Machine-learning estimates, not calculations

Formula; Functional; Remark; Work of separation per unit area [J m⁻²]
Bi2OS2(001) (P4/nmm) covered by Ir3Ge7(100) (Im-3m); ML-predicted r2SCAN+rVV10; this method failed a lab check: work of separation; 0.6
zinc metavanadate (201) (C2/m) covered by niobium-tin(100) (Pm-3n); ML-predicted r2SCAN+rVV10; this method failed a lab check: work of separation; 2.9
scandium(III) selenide (001) (Fddd) covered by cobalt disilicide (110) (Fm-3m); ML-predicted r2SCAN+rVV10; this method failed a lab check: work of separation; 1.2
P63/mmc TiSe(10-10) on P2/c MgWO4(010); ML-predicted r2SCAN+rVV10; this method failed a lab check: work of separation; 0.4
Im-3m W(111) on Pm-3n V3Si(111); ML-predicted r2SCAN+rVV10; -; 5.6
Pm-3m MgAg(110) on P-3m1 Sc2C(01-11); ML-predicted r2SCAN+rVV10; -; 1.7
distrontium germanide (100) (Pnma) covered by strontium orthotitanate (001) (I4/mmm); ML-predicted r2SCAN+rVV10; -; 0.7
copper aluminum oxide (11-20) (P63/mmc) covered by SrHg(111) (Pm-3m); ML-predicted r2SCAN+rVV10; this method failed a lab check: work of separation; 1.3